Estimated by a model fitted to DFT

Compound  Theory  Remark  Result
I41md NbAs(001) on Pnma BaBr2(100)  ML-predicted r²SCAN+rVV10  this method failed a lab check: work of separation  work of separation (WoS) 0.95 J/m^2
BeSe(110) on cubic C(110)  ML-predicted r²SCAN+rVV10  -  work of separation (WoS) 1.23 J/m^2
NbTe₄(111) on PbI₂(0001)  ML-predicted r²SCAN+rVV10  this method failed a lab check: work of separation  work of separation (WoS) 0.21 J/m^2
Nb₂AlC(10-10) on Tm(0001)  ML-predicted r²SCAN+rVV10  -  work of separation (WoS) 2.79 J/m^2
P21/c MoO2(10-1) on P4/nmm InBi(102)  ML-predicted r²SCAN+rVV10  -  work of separation (WoS) 0.6 J/m^2
R-3m SrCN2(01-12) on F-43m ZnSe(110)  ML-predicted r²SCAN+rVV10  -  work of separation (WoS) 0.86 J/m^2
HfIr₃(110) on α-W(111)  ML-predicted r²SCAN+rVV10  -  work of separation (WoS) 6.66 J/m^2
MgCN₂(01-12) on monoclinic BiVO₄(11-1)  ML-predicted r²SCAN+rVV10  -  work of separation (WoS) 0.49 J/m^2
Pt(001) on CaO(110)  ML-predicted r²SCAN+rVV10  this method failed a lab check: a work of adhesion's change between two substrates  interfacial cleavage energy 2.07 J/m^2
Pt3Sn(111) on ThO2(110) (fluorite structure)  ML-predicted r²SCAN+rVV10  this method failed a lab check: a work of adhesion's change between two substrates  interfacial cleavage energy 1.13 J/m^2
Pd(111) on V2O5(001) (shcherbinaite structure)  ML-predicted r²SCAN+rVV10  this method failed a lab check: a work of adhesion's change between two substrates  interfacial cleavage energy 0.8 J/m^2
R-3m Ti5Al2C3(0001) on Fm-3m CeO2(110)  ML-predicted r²SCAN+rVV10  this method failed a lab check: work of separation  work of separation (WoS) 3.44 J/m^2
YSi(010) on KYS₂(10-11)  ML-predicted r²SCAN+rVV10  this method failed a lab check: work of separation  work of separation (WoS) 0.64 J/m^2
MoSi₂(110) on Si(100)  ML-predicted r²SCAN+rVV10  this method failed a lab check: work of separation  work of separation (WoS) 2.32 J/m^2
Co₂Si(001) on SrO(100)  ML-predicted r²SCAN+rVV10  this method failed a lab check: work of separation  work of separation (WoS) 1.41 J/m^2
P63/mmc Ti2AlN(0001) on F-43m GaAs(111)B  ML-predicted r²SCAN+rVV10  this method failed a lab check: work of separation  work of separation (WoS) 3.69 J/m^2
Ir₃Si(001) on TiSi(110)  ML-predicted r²SCAN+rVV10  -  work of separation (WoS) 4.74 J/m^2
AuZn(110) on ZrTe₂(0001)  ML-predicted r²SCAN+rVV10  -  work of separation (WoS) 0.62 J/m^2
P63/mmc NbSe2(0001) on Fm-3m SrS(100)  ML-predicted r²SCAN+rVV10  this method failed a lab check: work of separation  work of separation (WoS) 0.46 J/m^2
α-W(110) on BaAg₂(011)  ML-predicted r²SCAN+rVV10  -  work of separation (WoS) 2.08 J/m^2
ThP(100) on tetragonal BaTiO₃(100)  ML-predicted r²SCAN+rVV10  this method failed a lab check: work of separation  work of separation (WoS) 2.82 J/m^2
ThIr₅(10-10) on NiSb(0001)  ML-predicted r²SCAN+rVV10  -  work of separation (WoS) 3.7 J/m^2
Be(0001) on PbWO₄(101)  ML-predicted r²SCAN+rVV10  this method failed a lab check: a work of adhesion's change between two substrates  interfacial cleavage energy 0.62 J/m^2
P-3m1 HfSe2(0001) on I-42m Zr3GeO8(001)  ML-predicted r²SCAN+rVV10  -  work of separation (WoS) 0.25 J/m^2